Estimates, from a fitted model

# ML-estimated band gap [electron-volts]; ML-estimated Debye temperature [K]; ML-estimated relative permittivity
NaEuH₃ is 1.78, 346, 11
SiAg₂ZnS₂O₂ is 2.81, 259, 9
Ho₃AlS₆ is 2.99, 294, 13
AgAl0.9Ga0.1S2 is 3.22, 272, 7.6
La₀.₇₅Nd₂.₂₅Mg₀.₅SiS₇ is 2.66, 302, 16
K₃Ta₂SnS₁₁ is 2.11, 199, 11
BiSbYO₄N is 2.18, 285, 27
Sc₂TePbO₆ is 3.35, 348, 21
Sr₂Nb₆S₁₁ is 0.70, 346, 18
Ce₁.₄Nd₀.₆S₃ is 1.36, 288, 19
CsTa(AsO₄)₂ is 4.17, 278, 13
Cs₂CdSi₀.₈Ge₁.₂Se₆ is 2.30, 148, 8
C6H6Cl2MgN4 is 4.20, 288, 4.0
ScYGe₂O₇ is 5.52, 493, 11
Ba₂CdSb₄Tm₂ is 0.50, 197, 21
Dy₀.₁₆Ho₁.₈₄Ir₂O₇ is 0.35, 370, 15